Estimated by a model fitted to DFT

Formula & Theory & Ideal work of separation (W_sep) [J m-2] \\
\hline
film of RuO2(101) on Na(110) & ML-r2SCAN+rVV10 & 2 \\